All values below are estimates from a machine-learned model of what the named method would give, not calculations or measurements. Some random noise has been added.

With ML-estimated HSE06, the complex binding energy (sum of the two neutral formation energies minus that of the neutral pair) for Ca at a site normally held by Ga adjacent to Mn substituting for In in In0.5Ga0.5As, with In and Ga in alternate (001) planes (the real alloy is mostly random) is about 0.46 eV.
In ML-estimated HSE06, the pair binding strength (energy by which the neutral pair lies below its separate neutral constituents) associated with a complex of the Si-on-Ge substitution and the Ni_i defect at nearest-neighbour separation in Ge is 0.4 eV.
The binding energy (neutral pair relative to its separate neutral parts, positive if bound) for one Pd atom in an interstitial position paired with an interstitial Ni atom at nearest-neighbour distance in SiGe, ordered as zinc blende (the real alloy is random), according to ML-estimated HSE06, is 0.77 eV.
For the interface between CuPd(110) and bixbyite-type In2O3(110) containing 11.0 atoms of Mn per square nanometre (remark: this method failed a lab check: a work of adhesion's change between two substrates), the work of separation (relaxed separated slabs minus the joined interface, per unit area, with the impurity on its preferred side) at the ML-estimated r2SCAN+rVV10 level of theory is 3.1 J/m².
Applied to substitutional Co on the Ge site adjacent to an extra Fe atom between lattice sites in germanium, ML-estimated HSE06 gives the pair binding energy (energy of the isolated neutral defects minus that of the neutral pair) as 1.86 eV.
ML-estimated HSE06 puts the pair stabilization energy (energy saved by combining two neutral defects into a neutral complex) for the nearest-neighbour pair of one Sb atom in place of a host O atom and a single Hf interstitial in bixbyite Y2O3 at 4.04 eV.
The value we adopt for the ML-estimated r2SCAN interfacial segregation energy (energy at the preferred interface site, taking the semiconductor interior as zero) of a single Zr interstitial at the Si(110) face beneath a layer of Ru (remark: an idealized interface) is about -2.08 eV.
The ML-estimated HSE06 value of the defect-pair binding energy for the first-neighbour pair formed by an extra Ti atom on the monolayer and Co occupying one W site in monolayer WS2 (remark: all defects neutral) is about 4.5 eV.
ML-estimated r2SCAN puts the segregation energy (energy change on moving the dopant from inside the semiconductor to its most stable interface site) for the Na interstitial in the interfacial region of V3Sn/Si(110) (remark: an idealized interface) at -1.8 eV.
This section concerns an overlayer of Ag(111) on Ta2O5(100) (B-type pentoxide structure) with an amount of S equivalent to 0.27 ML at the buried interface (remark: not checked against measurements), whose work of separation (relaxed separated slabs minus the joined interface, per unit area, with the impurity on its preferred side) in ML-estimated r2SCAN is about 0.0 J/m².
The ML-estimated HSE06 data give the interstitial binding energy (relative to the existing neutral cluster and a distant neutral interstitial, positive if bound) for interstitial Na held at a vacancy decorated with three Se on adjacent substitutional sites in Ge as 1.8 eV.
The ML-estimated HSE06 prediction for the binding energy (cost of moving the two defects far apart, all species neutral) of a pair of adjacent defects in β-Ga2O3 comprising Mn at a site normally held by Ga and Pd substituting for Ga is 0.3 eV.
The ML-estimated HSE06 value of the neutral-pair binding energy for a single Cr interstitial paired with substitutional Cl at nearest-neighbour distance in Si (Fd-3m) is 1.9 eV.
Density functional theory with ML-estimated HSE06 puts the association energy (energy released on pairing, with all species neutral) for Ag at an interstitial site immediately neighbouring the Cu interstitial in cuprite Cu2O at 1.4 eV.
For a single Pt atom replacing Si directly beside one Ta atom in an interstitial position in Si, the complex binding energy (sum of the two neutral formation energies minus that of the neutral pair) expected from ML-estimated HSE06 is about 2.0 eV.
The relaxed adhesion energy (work per area to split the interface, minimized over which surface keeps the impurity) that ML-estimated r2SCAN assigns to the Cd(0001)/rock salt-type HfC(001) stack with C at 13.1 atoms per nm² between the layers (remark: not checked against measurements) is 0.8 J/m².
With ML-estimated r2SCAN, the interfacial segregation energy for Ga substituting for Ge at the interface that Ge(111) forms with Zr5Ge3 (remark: an idealized interface) is -0.8 eV.
